Surrogate-model predictions

| crystal | space group | case | theory | result |
|---|---|---|---|---|
| zinc-blende InP | - | nearest-neighbor pair of an O_i interstitial and Al in place of one In atom | ML-estimated HSE06 | complex binding energy with E_F at the conduction band's bottom 0.4 eV |
| HfO2 | Pca21 | substitutional Na on the Hf site next to Be at an interstitial site | ML-estimated HSE06 | reaction energy gain for Na_Hf(0) + Be_i(+2) → Na_Hf–Be_i(+2) 0.62 eV |
| rutile SnO2 | P42/mnm | nearest-neighbour configuration of one Zn atom in place of a host Sn atom and Te at a site normally held by O | ML-predicted HSE06 | pair binding energy for a Fermi level at the conduction band's bottom 0.9 eV |
| 4H-SiC | - | B at a site normally held by Si adjacent to interstitial Na | ML-HSE06 | binding energy, neutral complex from neutral partners 3.77 eV |